Output of a DFT surrogate for materials that may not exist (not calculations).

Crystal  Space group  Case  Functional  Remark  Result
tetragonal Be4AlCu4Ag3Au2  P4/mmm  -  ML-r2SCAN  -  shear modulus G 43.8 GPa
tetragonal YbYV2O8  I-4m2  -  ML-r2SCAN  -  ε_elec from r2SCAN 4.24
ZrPd3/3C-SiC(100) Schottky contact  -  -  ML-r2SCAN with HSE06 band edges  this method failed a lab check  Schottky barrier Φn 0.69 eV
tetragonal Ni5TlS  P4/mmm  (001) surface  ML-r2SCAN  -  specific surface energy 0.78 J/m²
Sc2Pt/AlGaAs2(110) Schottky contact  -  -  ML-r2SCAN  -  interfacial energy γ -0.22 J/m²
orthorhombic La4Lu8Al3B18  Pmmn  (110) surface  ML-r2SCAN  -  vacuum work function 3.22 eV
Sb5HgS4  Cmmm  (001) surface  ML-r2SCAN  -  vacuum work function 4.46 eV
trigonal Mg3FeO4  P-3m1  (01-12) surface, from the bulk band edges  ML-r2SCAN  -  VBM depth below vacuum 3.21 eV
triclinic C14H28CoN2O16P4  P-1  -  ML-r2SCAN+rVV10  -  estimated electronic band gap 1.93 eV
TiPt8 on H-terminated diamond(001)  -  -  ML-r2SCAN with HSE06 band edges  this method failed a lab check  Schottky barrier Φn 4.90 eV
orthorhombic BiNbO4(110)/cubic BP(111)A junction, coincidence cell 3  -  -  ML-r2SCAN+rVV10 with HSE06 band edges  -  valence-band offset (film minus the substrate) -2.56 eV
amorphous yttrium silicon lanthanum oxynitride (Y0.48Si0.41La0.11O1.304N0.267)  -  -  ML-r2SCAN  a learned potential made the glass  estimated electronic band gap taking tail states into account 3.61 eV
triclinic Ca2Y3Zn3In9Au3  P1  -  ML-r2SCAN  -  unscreened plasma frequency 3.39 eV
monoclinic Ag2Ga2SeS3  C2  F substitutional on Se  an ML model of the study of a defect (r2SCAN, against HSE06's band edges)  further charges may be stable  ΔEf of the defect at midgap under optimal growth conditions for its formation 1.23 eV
La6Fe2Ag2Ge2Se17  P1  -  ML-HSE06  -  high-frequency dielectric constant 7.98
tetragonal Ba3O2Br  P4/mmm  -  ML-HSE06  -  estimated electronic band gap 0.00 eV